Predictions of a model fitted to DFT for real and hypothetical materials:

Task: estimate the ML-r2SCAN and r2SCAN+rVV10 result for Be3AlAsTe3 in P3m1.
Answer: static permittivity 8.9

Q: What does ML-r²SCAN give for the neutral V_O defect in Fe2TiO5 in C2/c (O-rich limit)?
A: The defect formation energy is 3.80 eV.

Q: What does an ML model of the study of a defect (r2SCAN, against HSE06's band edges) give for interstitial H in Ga2O3 in Ia-3 (remark: further charges may be stable)?
A: The defect's formation energy in mid-gap, under the growth that favours it is 0.22 eV.

Q: What does ML-r²SCAN give for LiMn3Ge2Te6(111) in C2/m?
A: The work function is 4.71 eV.